Learned estimates of DFT results for materials that may not exist (not simulated directly):

Compound & Space group & System & Method & Remark & Result \\
\hline
SrHfO3/SrZr0.5Ti0.5O3 on SrZr0.5Hf0.5O3(001) & - & - & an ML model of a dielectric-dependent hybrid+SOC & this method failed a lab check & VBO (SrHfO3 − SrZr0.5Ti0.5O3) -0.39 eV \\
Sc3NbZn12 & Im-3m & - & ML-DFT (r2SCAN) & - & ΔH_f -0.26 eV atom⁻¹ \\
C6H5BrN2O2 & Pna21 & - & ML-hybrid DFT (HSE06) & - & estimated electronic band gap 3.24 eV \\
In0.5625Al0.125Ga0.3125P/Ga0.625In0.375As, pseudomorphic on InP(110) & - & - & ML-HSE06+SOC & this method failed a lab check & CBO (In0.375Ga0.625As − In0.5625Al0.125Ga0.3125P) -0.41 eV \\
(01-11)-oriented Sb2SrZn2 surface & #164 & - & ML-RPBE & - & DFT-RPBE adsorption energy E_ads of O 0.39 eV \\
RbK2Mg2F7 & I4/mmm & Rb and K on each other's sites, charge: 0 & ML-DFT (r2SCAN) & - & total energy change on exchanging the positions of two nearby atoms 0.19 eV \\
Cu6Zn3Sn3Se4S8 & Cm & N on S's site, in the growth that favours it most & ML-r2SCAN with HSE06 band edges & further charges may be stable & formation energy with the Fermi level at midgap 2.66 eV \\
PrS6Tm3 & #11 & - & ML-DFT (r2SCAN) & - & m_e* 0.67 m₀ \\
Sm3Co5Bi9Os4 & P212121 & - & ML-DFT (r2SCAN) & - & intraband plasma frequency 1.64 eV \\
Mo2Nb2O11 & #44 & O vacancy & ML-r2SCAN with HSE06 band edges & further charges may be stable & ε(+/0) − E_v 3.17 eV \\
TiZr2Si3 & P-3m1 & (10-12) surface & an ML model of the study of adsorption in HSE06+D4 (starting from r2SCAN's structures) & - & E_ads(H) from HSE06+D4 -0.35 eV \\
Pm-3m NdZn(100) on Pbcn CaNb2O6(100) & - & - & ML-r2SCAN+rVV10 with HSE06 band edges & this method failed a lab check; 4f levels left out & φ_Bn 0.55 eV \\
Ag2CaMg3 & #191 & - & ML-DFT (r2SCAN) & - & B_0 47.1 GPa \\
a-HfAlLaSrON (21.4 at.% Hf, 10.3 at.% Al, 7.3 at.% La, 3.9 at.% Sr, 25.1 at.% O and 32 at.% N) & - & - & ML-r2SCAN with HSE06's shift & a learned potential made the glass; this method failed a lab check & estimated Tauc band gap 3.30 eV \\
Br5Cu2Mg2Sb & #65 & - & ML-r2SCAN+rVV10 & - & B_0 31.7 GPa \\
P6_3/mmc Tm(10-10)/Cmce LaOS(111) & - & - & ML-r2SCAN+rVV10 with HSE06 band edges & this method failed a lab check; 4f levels left out & φ_Bn 0.80 eV \\
VSi2 in contact with InAlAs2(001) & - & - & ML-DFT (r2SCAN) & - & specific interfacial energy 1.68 J m⁻² \\
a-Ga–Ge–As–Te (7 at.% Ga, 13 at.% Ge, 31 at.% As and 49 at.% Te) & - & - & ML-r2SCAN+D3 & a learned potential made the glass & estimated E_g excluding tail states 1.06 eV \\
R-3m KPrS2(10-14) on I-42d MgGeAs2(100) & - & - & ML-r2SCAN+rVV10 with HSE06 band edges & 4f levels left out & VBO (KPrS2 − MgGeAs2) -1.66 eV \\
GaO4Ru & #113 & neutral O vacancy, O-rich chemical potentials & ML-DFT (r2SCAN) & - & formation enthalpy 2.63 eV \\
a-Sn–In–Sb–Se (13 at.% Sn, 4 at.% In, 4 at.% Sb and 79 at.% Se) & - & - & ML-r2SCAN+rVV10 & a learned potential made the glass & Young modulus 17.4 GPa \\
amorphous Hf51Al49 oxynitride with 5% N & - & - & ML-r2SCAN+rVV10 & a learned potential made the glass & formation energy per atom -3.39 eV atom⁻¹ \\
FeMgNi6O12 & #166 & - & ML-r2SCAN+U & - & shear modulus of elasticity 73 GPa \\
B8H22C12N9 & #1 & - & ML-DFT (r2SCAN) & - & clamped-ion permittivity ε_∞ computed with the r2SCAN functional 2.85 \\